Estimated by a model fitted to DFT

A S–Cu defect pair (S_{O}–Cuᵢ) in rutile TiO₂ was studied in ML-estimated HSE, where its complex binding energy (positive means attraction) for (S_{O}–Cuᵢ)⁸⁺ formed from S_{O}⁶⁺ + Cuᵢ²⁺ equals -0.65 eV.

Within ML-predicted HSE, a Be–Nb defect pair (Be_{Zr}–Nb_{Zr}) in monoclinic ZrO₂ (space group P2₁/c) is found to have a complex binding energy (positive means attraction) for (Be_{Zr}–Nb_{Zr})²⁺ formed from Be_{Zr}⁺ + Nb_{Zr}⁺ of 0.13 eV.

C on O's site next to interstitial O in beta-Ga2O3 (space group C2/m) was studied in ML-predicted HSE, where its complex binding energy (positive means attraction) for (C_{O}–Oᵢ)⁰ formed from C_{O}⁰ + Oᵢ⁰ equals 2.03 eV.

Within estimated HSE, a P–Cr defect pair (P_{O}–Crᵢ) in o-HfO₂ (space group Pca2₁) is found to have a complex binding energy (positive means attraction) for neutral defects of 2.29 eV.

Be on Si's site next to Sr on Si's site in beta-Si3N4 (space group P63/m) was studied in ML-predicted HSE, where its complex binding energy (positive means attraction) for (Be_{Si}–Sr_{Si})⁴⁻ formed from Be_{Si}²⁻ + Sr_{Si}²⁻ equals -1.67 eV.

An Ag–vacancy defect pair (Ag_{Zn}–V_{O}) in ZnO was studied in estimated HSE, where its complex binding energy (positive means attraction) for (Ag_{Zn}–V_{O})⁻ formed from Ag_{Zn}⁻ + V_{O}⁰ equals 0.95 eV.

Within ML-estimated HSE, a Fe–Te defect pair (Fe_{Al}–Te_{O}) in θ-Al₂O₃ is found to have a complex binding energy (positive means attraction) for (Fe_{Al}–Te_{O})⁻ formed from Fe_{Al}⁻ + Te_{O}⁰ of 0.71 eV.

A Ge–Sr defect pair (Ge_{Si}–Sr_{Si}) in sinoite (Si₂N₂O) was studied in ML-estimated HSE, where its complex binding energy (positive means attraction) for EF at midgap equals 0.11 eV.